Crystal, Space group, Functional, Remark, Result
Pt10Pd5Zr4Sc, No. 83, ML-r²SCAN, -, bare plasma frequency ωpl 3.1 eV
PtAl2 contact on ZnO(000-1), -, ML-r²SCAN, -, interfacial energy -2.5 J m⁻²
CuIrS2, P2/m, ML-r²SCAN, -, hole effective mass mp* 0.9 m₀
VNi2Ga on diamond(001), -, ML-r²SCAN, -, interfacial energy 3.8 J m⁻²
"amorphous hafnium yttrium oxynitride (Y/(Hf+Y) = 0.36, N/(N+O) = 0.15)", -, ML-r2SCAN+rVV10, a learned potential made the glass, mass density (ρ) 8.0 g/cm3
Ca2SnHfO6, Fm-3m, ML-r2SCAN+U, -, formation energy -3.0 eV/atom
Sn5Cu6Y3, No. 71, ML-r2SCAN+rVV10, -, estimated E_gap 0.0 eV
RhNiLaGe2, No. 119, ML-r²SCAN, -, bare plasma frequency ωpl 4.1 eV